Machine-learning estimates for possibly hypothetical materials (not calculations)

When the silver tin iridium sulfide Ag₂SnIr₂S₆ (space group C2/m) is calculated with ML-r²SCAN, the electron effective mass is 0.7 electron masses.